Machine-learning estimates, not calculations

compound & symmetry & system & theory & remark & result \\
\hline
ZrSiO4 & I41/amd & +2 state of O-site S with an adjacent O vacancy, zircon-type & ML-predicted HSE06 & - & hopping barrier for long-range diffusion 2.38 eV \\
4H-SiC & P63mc & Pd on Si's site next to vanadium (V, which isn't a vacancy) on Si's site & surrogate hybrid DFT (HSE06) & shallow levels aren't counted & (−/2−) thermodynamic transition level above the valence band edge 2.44 eV \\
sphalerite-type CdTe & - & nearest-neighbour pair of the Zr_Cd substitutional defect and La on the Cd sublattice & ML-predicted HSE06 & shallow levels aren't counted & transition level above valence band (+3/+1) 1.14 eV \\
beta-Ga2O3 & - & C_O-C_i complex & surrogate HSE06 & shallow levels aren't counted & thermodynamic +6/+4 level above the valence band 1.19 eV \\
HfO2 & Pca21 & single Mo atom replacing Hf and Ti on the Hf sublattice on neighbouring sites & ML-predicted HSE06 & - & fixed-charge binding energy for Mo_Hf(-4) + Ti_Hf(-2) → Mo_Hf–Ti_Hf(-6) -0.91 eV \\
low quartz (SiO2) & - & nearest-neighbor pair of a fluorine atom at an interstitial site and sodium on the silicon site & ML-estimated HSE06 & - & energy gain upon Na_Si(-2) + F_i(-1) → Na_Si–F_i(-3) -0.21 eV \\
wurtzite AlN & P63mc & first-neighbour pair formed by an interstitial Fe atom and an extra C atom between lattice sites & ML-HSE06 & - & complex binding energy, C_i(-2) + Fe_i(0) → C_i–Fe_i(-2) 1.09 eV \\
α-Al2O3 & - & nearest-neighbor pair of Fe replacing an Al atom and B at an Al site & surrogate HSE06 & shallow levels aren't counted & +1/0 transition level relative to the CBM (downward) 6.74 eV \\
wurtzite ZnO & - & single Hf atom replacing Zn adjacent to substitutional C on the Zn site & ML-predicted HSE06 & shallow levels aren't counted & +2/+1 ionization level above the VBM 2.24 eV \\
Si & - & Nb on the Si site paired with a Si vacancy in the -1 charge state, diamond-cubic & ML-r2SCAN & - & migration barrier 2.07 eV \\
hexagonal La2O3 & - & C_La substitutional defect as a nearest neighbour of interstitial O & estimated HSE06 & - & binding energy when E_F lies at the conduction band's bottom -0.59 eV \\
argutite (GeO2) & - & C occupying one Ge site immediately neighbouring substitutional B on the Ge site & ML-HSE06 & - & equilibrium binding energy at the conduction band's bottom 0.28 eV \\
alpha-Ge & - & C on Ge's site next to Se on Ge's site & ML-HSE06 & shallow levels aren't counted & position of the +1/0 level above the VBM 0.5 eV \\
cubic diamond (C) & - & Se on C's site next to interstitial Na & ML-estimated HSE06 & - & neutral binding energy 1.22 eV \\
SiGe, ordered as zinc blende (the real alloy is random) & - & complex of a Co interstitial and a Li interstitial & ML-predicted HSE06 & shallow levels aren't counted & transition level above valence band (+1/0) 1 eV \\
bixbyite In2O3 & - & Ba on the In sublattice as a nearest neighbour of Fe at a site normally held by In & estimated HSE06 & shallow levels aren't counted & energy of the 0/-1 transition above the valence band top 1.21 eV \\
B1 MgO & - & As on Mg's site next to P on O's site & ML-HSE06 & - & complex binding energy with E_F at the valence band's top -2.36 eV \\
monoclinic ZrO2 & P21/c & extra Be atom between lattice sites next to a single O vacancy & ML-HSE06 & - & energy released by the reaction v_O(0) + Be_i(0) → v_O–Be_i(0) 1.04 eV \\
rutile SnO2 & - & Cl on O's site next to In on Sn's site & ML-predicted HSE06 & - & energy lowering upon pairing, Cl_O(+2) + In_Sn(+1) → Cl_O–In_Sn(+3) 0.64 eV \\
GaN & P63mc & Mo migration by the interstitial mechanism, wurtzite, charge +1 & estimated HSE06 & - & hopping barrier for long-range diffusion 1.4 eV \\
rutile (TiO2) & - & beryllium on the titanium site paired with a fluorine interstitial & estimated HSE06 & - & binding energy for Be_Ti(-2) + F_i(-1) → Be_Ti–F_i(-3) 0.16 eV \\
zircon-type HfSiO4 & - & Lu on Hf's site next to Na on Si's site & ML-estimated HSE06 & shallow levels aren't counted & 0/-1 transition level relative to the CBM (downward) 5.77 eV \\
cubic Y2O3 & Ia-3 & nearest-neighbour configuration of an interstitial Mn atom and the S-on-O substitution & surrogate HSE06 & - & binding energy for S_O(0) + Mn_i(+1) → S_O–Mn_i(+1) 0.44 eV \\
LaAlO3 & - & Ta in interstitial configuration with charge +5, rhombohedral & estimated r2SCAN & - & migration barrier 3.6 eV \\